Crystal  Symmetry  Theory  Remark  Result
monoclinic Mg4Cu2LaCa3Sr2Si6  #12  ML-r2SCAN meta-GGA  -  formation energy -0.49 eV/atom
triclinic SrNi2P2O8  #2  ML-r2SCAN+U  without LO-TO splitting  highest zone-center phonon frequency 1151 cm-1